Estimates, from a fitted model

For each compound: ML-estimated band-gap energy [eV]; ML-estimated room-temperature thermal conductivity [W m⁻¹ K⁻¹]; ML-estimated Debye temperature [kelvins]; ML-estimated rigidity modulus [GPa]; ML-estimated polycrystalline Young's modulus [gigapascals]
KEuPSe<sub>3.6</sub>Te<sub>0.4</sub> | 1.9, 0.84, 164, 11.1, 28
Al<sub>4</sub>GeC<sub>4</sub> | 2.3, 11.4, 722, 105, 250
SrCo<sub>0.01</sub>Zn<sub>0.99</sub>SO | 3.2, 2.47, 326, 33.9, 90
GeClO | 4.4, 2.72, 209, 11.4, 28
ZnAl<sub>0.45</sub>Ga<sub>0.55</sub>F<sub>2</sub> | 2.9, 13.7, 299, 24.4, 63
BaCeCu<sub>0.99</sub>Li<sub>0.01</sub>S<sub>3</sub> | 1.8, 0.94, 265, 28.8, 73
SiC2O1.6Se0.4 | 4.4, 9.3, 350, 17.7, 44
EuFe2AlSe5 | 1.1, 1.31, 215, 21.6, 57
Sm0.03Y1.97MnCoO6 | 1.4, 2.61, 474, 74, 190
Ca0.85Mg0.15CuP (space group P63/mmc) | 1.6, 3.70, 409, 53, 130
EuRbBr<sub>3</sub> | 3.0, 0.83, 141, 8.4, 22
GaNb<sub>2</sub>Cs<sub>3</sub>Se<sub>11</sub> | 1.5, 0.58, 152, 9.6, 24
Na0.98K0.02SbS2 | 1.7, 1.25, 225, 13.6, 34
Rb3Cu3P2 | 1.8, 1.43, 192, 11.7, 30
CoHoS<sub>3</sub> | 0.69, 2.36, 328, 46.8, 120
SrTi<sub>0.87</sub>Zr<sub>0.13</sub>O<sub>3</sub> | 3.2, 5.7, 511, 103, 260